Machine-learning estimates for real and hypothetical materials

Compound & Space group & Functional & Remark & Result \\
\hline
Na₂O₈SrW₂ (100) & C2/c, No. 15 & ML-r2SCAN meta-GGA & - & surface energy σ 0.4 J m⁻² \\
a-Sb₃₀Ge₄Se₆₆ & - & ML-r2SCAN meta-GGA & a learned potential made the glass & ε(0) 23 \\
Cd₂Mg (101̄0) & P6/mmm, No. 191 & ML-r2SCAN+rVV10 & - & surface energy σ 0.8 J m⁻² \\
HfNa₂S₃ & Cmce, No. 64 & ML-r2SCAN meta-GGA & - & static εr 18 \\